# Output of a DFT surrogate for possibly hypothetical materials (not first-principles results)

When a (112)-oriented LaPO4 surface (space group Cmcm) is calculated with ML-r2SCAN+U, the ionization energy is 7.12 eV.

When a (120)-oriented LiNbO3 surface (space group Pna21) is calculated with ML-r2SCAN meta-GGA, the ionization energy is 7.23 eV.

When a (10-10)-oriented GeCu2N4 surface (space group R-3) is calculated with ML-r2SCAN meta-GGA, the ionization energy is 4.70 eV.

When the (001) surface of K4Mg2TiNiAs4 (space group I222) is calculated with ML-r2SCAN+rVV10, the ionization energy is 1.40 eV.

When the (110) surface of Mg4BeS5 (space group P4/mmm) is calculated with ML-r2SCAN meta-GGA, the ionization energy is 5.60 eV.

When a (102)-oriented AgMg2InSe4 surface (space group I-42m) is calculated with ML-r2SCAN+rVV10, the ionization energy is 5.88 eV.

We ran ML-r2SCAN meta-GGA on a (001)-oriented LiCaBS3 surface (space group Pnma) and found that its ionization energy is 6.04 eV.

When a (0001)-oriented Y2MoO6 surface (space group R-3) is calculated with ML-r2SCAN meta-GGA, the ionization energy is 7.51 eV.

We ran ML-r2SCAN meta-GGA on a (10-1)-oriented U2TiMn4O12 surface (space group P21) and found that its ionization energy is 4.96 eV.

When the (110) surface of MgCo2O4 (space group P4122) is calculated with ML-r2SCAN meta-GGA, the ionization energy is 4.98 eV.

When the (001) surface of LiYVO4 (space group Pnma) is calculated with ML-r2SCAN+U+rVV10, the ionization energy is 3.93 eV.

We ran ML-r2SCAN meta-GGA on a (102)-oriented orthorhombic perovskite YCoO3 surface and found that its ionization energy is 5.23 eV.